YAu3O6(11-20) surface in R3m, rhombohedral by ML-r²SCAN => ionization potential (IP) 6.34 eV